Rough figures, taken from calculations and perturbed at random

cubic Se1 Zn1 (F$\bar{4}$3m, cubic), interstitial Au (Au$_{i}$) diffusion, zinc-blende, charge state +1 by approximate DFT (r2SCAN) -> migration barrier (in all three dimensions) 0.03 eV
tetragonal O2 Ti1 (P4$_2$/mnm, tetragonal), interstitial Li (Li$_{i}$) diffusion, rutile, charge state +1 by approximate DFT (r2SCAN) (remark: The lowest form's or the saddle's largest moves, in the smaller cell and then in HSE06, add up to over 0.8 Å, so HSE06's value is less sure) -> migration barrier (along [0 0 1]) 0.04 eV
GaP (F-43m), Y migration by the vacancy mechanism, zinc-blende, on Ga's site, paired with a vacancy of Ga, charge -3 by approximate DFT (r2SCAN) -> migration barrier (in all three dimensions) 2.5 eV
tetragonal Ge1 O2 (P4$_2$/mnm, tetragonal), V$_{Ge}$-mediated Ga$_{Ge}$ diffusion, rutile, charge state -5 by approximate hybrid DFT (HSE06) (remark: The guest and the vacancy have formal charges of one sign, so they may repel, and be kept together only by the definition) -> migration barrier (along [1 -1 0]) 2.89 eV
cubic Al1 As1 (F$\bar{4}$3m, cubic), interstitial Mg (Mg$_{i}$) diffusion, zinc-blende, charge state +2 by approximate DFT (r2SCAN) -> migration barrier (in all three dimensions) 1.16 eV
cubic Mg1 O1 (Fm$\bar{3}$m, cubic), interstitial Be (Be$_{i}$) diffusion, rock-salt, charge state +2 by approximate DFT (r2SCAN) -> migration barrier (in all three dimensions) 1.99 eV
hexagonal Al1 N1 (P6$_3$mc, hexagonal), interstitial Au (Au$_{i}$) diffusion, wurtzite, charge state +1 by approximate DFT (r2SCAN) -> migration barrier (within the (0 0 1) plane) 1.11 eV
Sc2O3 (Ia-3), F migration by the vacancy mechanism, bixbyite, on O's site, paired with a vacancy of O, charge +1 by approximate DFT (r2SCAN) (remark: At the highest saddle the closed shell isn't the lowest electronic state) -> migration barrier (in all three dimensions) 2.74 eV